Task: estimate the ML-r2SCAN result for an orthorhombic YZr(101) slab in Cmcm, No. 63.
Answer: work function 3.49 eV

Q: What does ML-r2SCAN with HSE06's shift give for amorphous Hf66Nb18Mo12La4 oxide (remark: a learned potential made the glass; this method failed a lab check)?
A: The predicted Tauc gap is 4.07 eV.

Q: What does ML-r2SCAN+rVV10 give for Ca$_{2}$N/1L-HfS$_{2}$?
A: The unrelaxed work of separation is 2.13 J/m².

Q: What does ML-r2SCAN+rVV10 give for non-crystalline Si$_{24.7}$Zn$_{7.5}$Zr$_{3.6}$O$_{64.2}$ (remark: a learned potential made the glass)?
A: The density is 2.96 g/cm³.

Q: What does ML-r2SCAN+rVV10 with HSE06 band edges give for the NaCl(110)–Pt(111) interface?
A: The electron barrier is 3.46 eV.

Task: estimate the ML-r2SCAN result for non-crystalline Si$_{27}$Y$_{11}$O$_{45.3}$N$_{16.8}$ (remark: a learned potential made the glass).
Answer: formation energy -2.61 eV/atom

Q: What does ML-r2SCAN+U give for monoclinic NiRhF$_{5}$ in C2/c, No. 15 (remark: without LO-TO splitting)?
A: The top optical phonon is 614 cm-1.

Task: estimate the ML-r2SCAN+rVV10 result for non-crystalline Si$_{31.8}$W$_{4.3}$O$_{38.3}$N$_{25.5}$ (remark: a learned potential made the glass).
Answer: Young's modulus 130 GPa

Task: estimate the ML-r2SCAN0 result for orthorhombic Ba$_{2}$CdB$_{2}$S$_{6}$ in Pbca, No. 61.
Answer: electronic permittivity 4.35

Q: What does ML-r2SCAN+rVV10 with HSE06 band edges give for Ni(111)/1L-HfSe$_{2}$ (remark: this method failed a lab check)?
A: The electron barrier is 0.23 eV.

Task: estimate the ML-r2SCAN result for largely disordered RuY in contact with HfO$_{2}$ (remark: a learned potential made the glass).
Answer: unrelaxed work of separation 4.09 J/m²

Task: estimate the ML-r2SCAN result for tetragonal Cu$_{3}$LaBa$_{2}$O$_{7}$ in P4mm, No. 99.
Answer: shear modulus 60 GPa

Task: estimate the ML-r2SCAN result for Ga$_{3}$Y in contact with Al$_{2}$O$_{3}$ (remark: a learned potential made the glass; this method failed a lab check).
Answer: effective work function 3.62 eV

Task: estimate the ML-r2SCAN result for rhombohedral Tm$_{3}$O$_{4}$F in R$\bar{3}$m, No. 166.
Answer: bulk modulus 161 GPa

Task: estimate the ML-r2SCAN+rVV10 result for layered LiNbO$_{2}$(0001) deposited on tetragonal TiSb$_{2}$(110) (remark: this method failed a lab check).
Answer: work of separation 0.79 J/m²

Q: What does an ML model of a dielectric-dependent hybrid+SOC give for the β-(Al$_{x}$Ga$_{1-x}$)$_{2}$O$_{3}$ (x = 0.625)–β-(Al$_{x}$Ga$_{1-x}$)$_{2}$O$_{3}$ (x = 0.375) heterointerface grown on β-AlGaO$_{3}$($\bar{2}$01) (remark: this method failed a lab check)?
A: The hole barrier from the first layer into the second is -0.18 eV.